At the ML-DD-RSH-CAM level, a H_i center in ordered Hf0.75Ti0.25O2 [P-1] (remark: further charges may be stable) shows a transition level above valence band (+1/0) of 3.99 eV. According to ML-DD-RSH-CAM, a V_O center in ZrAs2NO9 [P1] (remark: further charges may be stable) has a transition level above valence band (+1/0) of 3.34 eV. According to ML-HSE06 hybrid DFT, Sn on Zn's site in Sr2ZnMoO6 [I4/m] (remark: further charges may be stable) has a transition level above valence band (+1/0) of 3.38 eV. At the ML-HSE06 hybrid DFT level, a H_i center in VAgO3 [Cm] (remark: further charges may be stable) shows a transition level above valence band (+1/0) of 1.37 eV. At the ML-r2SCAN with HSE06 band edges level, interstitial H in CaIn2O4 [Fd-3m] (remark: further charges may be stable) shows a transition level above valence band (+1/0) of 3.52 eV. At the ML-r2SCAN with HSE06 band edges level, Gd on Sr's site in Sr2SnO4 [Cmce] (remark: further charges may be stable; 4f levels left out) shows a transition level above valence band (+1/0) of 4.62 eV. At the ML-r2SCAN with HSE06 band edges level, a Mg_Cu center in CdCu2GeTe2S2 [C2] (remark: further charges may be stable) shows a transition level above valence band (+1/0) of 1.03 eV. According to ML-DD-RSH-CAM, a Ge_i center in Si5Sn2Ge7 [P212121] (remark: further charges may be stable) has a transition level above valence band (+1/0) of 0.39 eV. According to ML-r2SCAN with HSE06 band edges, a H_O center in Rb2Bi2Se3O9F2 [Cm] (remark: further charges may be stable) has a transition level above valence band (+1/0) of 2.34 eV. At the ML-DD-RSH-CAM level, a Si_Ga center in Ga32CdBa7O56 [C2] (remark: further charges may be stable) shows a transition level above valence band (+1/0) of 6.02 eV. According to ML-r2SCAN with HSE06 band edges, a F_Te center in VMgLiTe4 [Pnma] (remark: further charges may be stable) has a transition level above valence band (+1/0) of 0.41 eV. According to ML-r2SCAN+rVV10 with HSE06 band edges, Mo on Nb's site in K3NbSe4 [Pnma] (remark: further charges may be stable) has a transition level above valence band (+1/0) of 1.35 eV.